None of the values below was calculated or measured; each is a machine-learned estimate of what the named method would yield. Some random noise has been added.

Using ML-predicted r2SCAN+rVV10, we find that the work of separation after relaxation for the interface between Rh(111) and VN(001) (rock salt structure) containing 6.5e14 O atoms per square centimetre (remark: this method has passed no lab check, and failed one on pairs that react) is 1.5 J/m².
Based on ML-predicted r2SCAN+rVV10, the work of separation (relaxed separated slabs minus the joined interface, per unit area, with the impurity on its preferred side) for AgMg(110) on W2B(101) (CuAl2 structure) with an amount of N equivalent to 0.19 ML trapped beneath the film (remark: this method has passed no lab check, and failed one on pairs that react) is estimated at about 2.51 J/m2.
Within ML-predicted r2SCAN, the work of adhesion (energy per area to part the interface into relaxed surfaces, leaving the impurity where the energy is lower) for rock salt-type SrO(110) coated with Ru(0001), with Cl at 1/2 monolayer coverage at the boundary (remark: not checked against measurements) comes to 0.55 J/m².
In the case of Pd(111) on Mo2C(101) (ζ-Fe2N structure) with Mg at 14.2 atoms per nm² where the two meet (remark: not checked against measurements), the relaxed work of separation (cost per unit area of detaching the film, with the impurity on the more favourable face) from ML-predicted r2SCAN is 3.0 J/m².
Evaluating the work of adhesion (energy per area to part the interface into relaxed surfaces, leaving the impurity where the energy is lower) for Rh(111) deposited over 2.4 atoms of H per square nanometre on rock salt-type MgO(110) (remark: not checked against measurements) with ML-predicted r2SCAN gives 1.70 J/m².
Our ML-predicted r2SCAN+rVV10 estimate of the work of separation (relaxed, with the impurity staying on whichever surface gives the lower energy) for Pd(001) deposited over P impurities at 6.0e14 cm⁻² on rutile-type RuO2(100) (remark: this method has passed no lab check, and failed one on pairs that react) is 2.0 J/m².
Here the work of separation for the Ag(111)/ReB2(11-20) (rhenium diboride structure) junction incorporating S at a coverage of 1/3 ML (remark: not checked against measurements) is given by ML-predicted r2SCAN as 0.7 J/m².
For the relaxed work of separation of the Cd(0001)/V-ended cubic perovskite-type SrVO3(001) stack with 4.8 atoms/nm² of C between the layers (remark: this method has passed no lab check, and failed one on pairs that react), ML-predicted r2SCAN+rVV10 yields about 0.7 J/m2.
According to ML-predicted r2SCAN+rVV10, the relaxed film-substrate work of separation for the Sn(100)-on-MoO2(-101) (tugarinovite structure) interface carrying H at a coverage of 0.83 ML (remark: this method has passed no lab check, and failed one on pairs that react) equals 0.64 J/m².
Estimated work of separation (relaxed separated slabs minus the joined interface, per unit area, with the impurity on its preferred side) for Ir(111) in contact with CeO2(111) (fluorite structure) across an interface containing a sheet density of 1.0e15 Cl atoms per cm² (remark: this method failed a lab check: a work of adhesion's change between two substrates) (ML-predicted r2SCAN+rVV10): 0.67 J/m².
ML-predicted r2SCAN puts the relaxed work of adhesion for Ag(001) bonded to paratellurite-type TeO2(101) with N at a coverage of 0.30 ML in between (remark: not checked against measurements) at 0.1 J/m2.
The ML-predicted r2SCAN+rVV10 data give the relaxed work of separation (impurity left on the energetically preferred surface) for a layer of Au(111) on a substrate of BaWO4(001) (scheelite structure) with F impurities at 1.2e15 cm⁻² sandwiched between them (remark: this method failed a lab check: a work of adhesion's change between two substrates) as 0.73 J/m2.
With the ML-predicted r2SCAN+rVV10 functional, the impurity-modified work of separation for Cu(111) bonded to orthorhombic perovskite-type LaGaO3(100) with Mn at an areal density of 9.4 nm^-2 in between (remark: this method failed a lab check: a work of adhesion's change between two substrates) works out to 2.2 J/m2.
